ML-r2SCAN+rVV10 gives a neutral Ag monovacancy (V(Ag)) in Ag2GeNiSe4 (I-42m) (in the silver-rich limit) a formation energy E_f of 0.40 eV.

ML-DFT (r2SCAN) gives a neutral C monovacancy (V(C)) in CCr6N (R-3) (in the carbon-rich limit) a formation energy E_f of 1.51 eV.

ML-DFT (r2SCAN) gives a neutral Te monovacancy (V(Te)) in BaMgO7Te2 (Ama2) (in the tellurium-rich limit) a formation energy E_f of 6.01 eV.

ML-DFT (r2SCAN) predicts that a neutral N monovacancy (V(N)) in N13Na13TiZn11 (I4mm) (in the nitrogen-rich limit) has a formation energy E_f of 0.85 eV.

ML-DFT (r2SCAN) predicts that a neutral N vacancy in C15H9N (Fdd2) (N-rich) has a formation energy E_f of 2.79 eV.

ML-DFT (r2SCAN) predicts that a neutral N monovacancy (V(N)) in HfN5Sc6Zn2 (I4/mmm) (in the nitrogen-rich limit) has a formation energy E_f of 4.56 eV.

ML-DFT (r2SCAN) predicts that a neutral N monovacancy (V(N)) in Al2Ba4CuHf3N4 (P4mm) (in the nitrogen-rich limit) has a formation energy E_f of 3.79 eV.

ML-r2SCAN+rVV10 predicts that a neutral O monovacancy (V(O)) in O14S4W (P21/c) (in the oxygen-rich limit) has a formation energy E_f of 1.89 eV.

ML-r2SCAN+rVV10 gives a neutral H vacancy in C2H6ClCuP7 (P21/c) (H-rich) a formation energy E_f of 1.42 eV.

ML-r2SCAN+U gives a neutral O monovacancy (V(O)) in Ca3CrInO6 (R-3c) (in the oxygen-rich limit) a formation energy E_f of 5.15 eV.

ML-DFT (r2SCAN) gives a neutral C monovacancy (V(C)) in C4Hf3Ti (Pm-3m) (in the carbon-rich limit) a formation energy E_f of 0.83 eV.

ML-DFT (r2SCAN) predicts that a neutral Sc vacancy in Sc4TiN4 (I4/m) (Sc-rich) has a formation energy E_f of 4.07 eV.

ML-DFT (r2SCAN) predicts that a neutral Ba monovacancy (V(Ba)) in Al3Ba2Ga5 (Ibam) (in the barium-rich limit) has a formation energy E_f of 3.22 eV.

ML-DFT (r2SCAN) predicts that a neutral N monovacancy (v(N)) in N3Nb2V (P-6m2) (in the nitrogen-rich limit) has a formation energy E_f of 2.95 eV.

ML-DFT (r2SCAN) gives a neutral Re monovacancy (V(Re)) in Al2Re3Si4 (Cmcm) (in the rhenium-rich limit) a formation energy E_f of 2.93 eV.

ML-DFT (r2SCAN) gives a neutral Si monovacancy (V(Si)) in F3LuO9Si3Y2 (P-1) (in the silicon-rich limit) a formation energy E_f of 13.62 eV.